* barium strontium tin nitride BaSr2SnN in P4/mmm: ML-r2SCAN+rVV10 intraband plasma frequency 2.40 eV
* MgCo3GeBiSe2 in P-3m1: ML-r2SCAN+rVV10 heat of formation -0.27 eV per atom
* zinc platinum fluoride ZnPtF6 in R-3, Li dopant on a Zn site, at the defect's most favorable μ limit: ML-r2SCAN with HSE06 band edges (remark: further charges may be stable) defect formation enthalpy with the Fermi energy at midgap -0.33 eV
* Ba3Ga7Ag2 in R-3m: ML-DFT-r2SCAN estimated band gap 0.00 eV
* amorphous SiO2/HfO2 with a mixed-oxide dipole layer (75% Cs, 25% Sr): ML-DFT-r2SCAN (remark: a learned potential made the glass; this method failed a lab check; the HfO2 is largely crystalline) ΔVth -2.056 V
* hafnium oxide in P21/c, Nb dopant on a Hf site: ML-DFT-r2SCAN (remark: further charges may be stable) (0/1-) acceptor level above the valence band 4.29 eV
* a-ZrO2–crystalline ScWN2 interface: ML-DFT-r2SCAN (remark: a learned potential made the glass; this method failed a lab check) effective work function (EWF) 3.62 eV
* CaMn2Am2O7 in I4/mmm: ML-r2SCAN+U intraband plasma frequency 1.84 eV
* I4/mmm Pt2Si(101) on P63/mmc AuSn(0001): ML-r2SCAN+rVV10 (remark: this method failed a lab check) work of separation W_sep 2.21 J m⁻²
* Sc8CP6(100) slab in Fm-3m: ML-DFT-r2SCAN E_surf 0.80 J m⁻²
* Ge in Fm-3m, dilute In solute: ML-DFT-r2SCAN dissolution energy from the elemental solute 0.81 eV
* Sr7Y8Mn8GeNb8O48 in P1: ML-DFT-r2SCAN heat of formation -3.04 eV per atom
* Mg6Ir5Zn intermetallic in Cmmm: ML-DFT-r2SCAN shear elastic modulus 68 GPa
* AgCdInS3 in Cm: ML-r2SCAN+rVV10 heat of formation -0.61 eV per atom
* a-ZrO2–crystalline MnW interface: ML-DFT-r2SCAN (remark: a learned potential made the glass) work of separation with slabs frozen at the interface geometry 3.31 J m⁻²
* cesium rubidium gallium oxide CsRb2GaO3 in P23: ML-DFT-r2SCAN effective mass of a hole (m*h) 16.5 m_0
* sodium copper hafnium selenide NaCuHf2Se5 in P3m1, (01-12) face: ML-DFT-r2SCAN VBM depth below vacuum 5.20 eV
* ruthenium silicide Ru4Si3 in Pnma, ruthenium–silicon anti-site defect pair, charge: 0: ML-DFT-r2SCAN total energy change on exchanging the positions of two nearby atoms 1.86 eV
* lanthanum oxyfluoride in R-3m, antisite O on the F sublattice: ML-DD-RSH-CAM (remark: further charges may be stable) (0/1-) acceptor level above the valence band 2.13 eV
* amorphous SiO2/HfO2 with a mixed-oxide dipole layer (75% Cs, 25% Na): ML-DFT-r2SCAN (remark: a learned potential made the glass; this method failed a lab check; the HfO2 is largely crystalline) ΔVth -2.174 V
* CaC4N2H4Br2 in C2/m: ML-r2SCAN+rVV10 effective mass of electrons 2.8 m_0
* titanium tantalum boride TiTa3B8 in P6/mmm: ML-DFT-r2SCAN estimated band gap 0.00 eV
* Mg2InSbS6 in R3: ML-DFT-r2SCAN (remark: without LO-TO splitting) top zone-centre optical mode 353 cm⁻¹
* Y2SbTe3(111) slab in P-4m2: ML-r2SCAN+rVV10 work function 4.38 eV
* ScSbS3 in R-3m, antisite S on the Sc sublattice, at the defect's most favorable μ limit: ML-r2SCAN with HSE06 band edges (remark: further charges may be stable) defect formation enthalpy with the Fermi energy at midgap 1.19 eV
* Ge2Ir4O3(10-1) slab in P-1: ML-DFT-r2SCAN work function 5.22 eV
* In0.125Al0.6875Ga0.1875As/Al0.375Ga0.625As0.6875Sb0.3125 on Al0.875Ga0.125P(001): ML-HSE06 with spin–orbit coupling (remark: this method failed a lab check) VBO (In0.125Al0.6875Ga0.1875As − Al0.375Ga0.625As0.6875Sb0.3125) -0.69 eV
* YLaSe3 in R-3c, F on Se's site: ML-DFT-HSE06 (remark: further charges may be stable) (0/1-) acceptor level above the valence band 2.57 eV
* SnF3 (110) contacted by nickel antimonide (10-11): ML-r2SCAN+rVV10 with HSE06 band edges (remark: this method failed a lab check) n-type SBH 1.33 eV
* B2Cr3O12 in R-3: ML-DFT-r2SCAN estimated band gap 2.38 eV
* Zr5Mg3 intermetallic in P-1: ML-r2SCAN+rVV10 shear elastic modulus 32.0 GPa
* chalcopyrite MgSiSb2, temperature: 300: ML-DFT-r2SCAN isotope-pure κph at room temperature, averaged over directions (BTE, r2SCAN) 12.2 W m⁻¹ K⁻¹